Estimated by a model fitted to DFT

{"compound": "ferroelectric orthorhombic HfO2", "system": "I–C defect pair (I_O–C_O)", "method": "ML-HSE06 hybrid DFT", "E_b (Fermi energy at the conduction band edge, energy released on pairing) [eV]": 0.35}